Learned estimates of DFT results (not calculations).

ML-r2SCAN run on Pd2TaGa(100) slab in Fm-3m finished: ΔE_CO* (r2SCAN) = -1.94 eV
ML-r2SCAN with HSE06's shift run on Sb-Se-Si-Ti glass (19 at.% Se, 12 at.% Si and 11 at.% Ti, balance Sb) (remark: a learned potential made the glass; this method failed a lab check) finished: estimated Tauc gap energy ET = 0.55 eV
ML-r2SCAN run on LaMg7 in P-6m2, La and Mg on each other's sites, charge: 0 finished: defect formation energy E_form of a closely spaced antisite pair = 0.71 eV
ML-r2SCAN+rVV10 with HSE06 band edges run on c-BN (110)/Rh2S3 (100) stack finished: valence-band edge of the film above that of the substrate = -2.08 eV
ML-r2SCAN run on Sr12Al14O33 in I-4, (301) surface finished: surface energy per unit area = 1.20 J/m²
ML-r2SCAN run on Ni3Cu2Al in P-3m1 finished: plasma frequency ωp = 5.10 eV
ML-r2SCAN run on Ca2LaTi2N5 in I4/mmm, neutral vacant nitrogen site, in the nitrogen-rich limit finished: E_form = 2.34 eV
ML-r2SCAN with hybrid band edges run on Zn2B2O5/single-layer MoS2 interface (remark: a learned potential made the glass; this method failed a lab check) finished: electron tunneling barrier = 1.84 eV
ML-r2SCAN run on TlLa3(GaO3)4 in R32 finished: E_form = -2.56 eV per atom
ML-r2SCAN+rVV10 run on amorphous Si52Zn48 oxide (remark: a learned potential made the glass) finished: mass density = 3.51 g/cc
ML-r2SCAN+rVV10 with HSE06 band edges run on Ta2O5 (100) with a CuZn (110) overlayer finished: Schottky barrier height for electrons = 0.56 eV
ML-r2SCAN with HSE06 band edges run on ScGa2 on InGaP2(110) (remark: this method failed a lab check) finished: Schottky barrier height for electrons = 0.69 eV
ML-r2SCAN run on crystalline Mo3WC4/HfSiO4 stack (remark: a learned potential made the glass; this method failed a lab check) finished: metal gate effective work function = 4.58 eV
ML-HSE06 + spin-orbit coupling run on GaN/Cd0.3125Hg0.6875S heterostructure, strained to GaAs (001) (remark: this method failed a lab check) finished: valence-band edge of the first layer above that of the second layer = -0.23 eV
ML-r2SCAN+U run on Cs2PuO4 in R-3 finished: average electron effective mass = 7.5 mₑ
ML-r2SCAN run on MgRh4Ag(010) slab in Cmmm finished: r²SCAN adsorption energy of O = 0.77 eV
ML-HSE06 run on Cu2Be2GeO5 in Ibam finished: estimated Eg = 2.51 eV
ML-r2SCAN+rVV10 run on LaPtAl4(130) slab in Cmcm finished: workfunction = 3.93 eV
ML-r2SCAN with HSE06's shift run on tantalum lutetium hafnium oxide glass (Lu/(Ta+Lu+Hf) = 0.35, Hf/(Ta+Lu+Hf) = 0.23) (remark: a learned potential made the glass; this method failed a lab check) finished: estimated Tauc gap energy ET = 4.93 eV
ML-HSE06 + spin-orbit coupling run on InAs/In0.8125Al0.1875As0.625Sb0.375 on CdTe(001) (remark: this method failed a lab check) finished: conduction-band edge of the second layer above that of the first layer = 0.36 eV
ML-r2SCAN+rVV10 run on amorphous Si44Ba41B15 oxide (remark: a learned potential made the glass) finished: mass density = 3.96 g/cc
an ML model of a dielectric-dependent hybrid + spin-orbit coupling run on Pb0.5Sr0.5SnO3/Ba0.5Pb0.5Zr0.75Hf0.25O3 heterostructure, strained to KTaO3 (001) (remark: this method failed a lab check) finished: valence-band edge of the first layer above that of the second layer = -0.10 eV
ML-r2SCAN+rVV10 run on Imma MgB7(001) on P4/nmm BiOBr(001) (remark: this method failed a lab check) finished: interface separation energy = 0.41 J/m²
ML-HSE06 + spin-orbit coupling run on Ge0.78125Si0.21875/Ge0.90625Si0.09375 heterostructure, strained to Si0.75Ge0.25 (001) (remark: this method failed a lab check) finished: conduction-band edge of the second layer above that of the first layer = 0.05 eV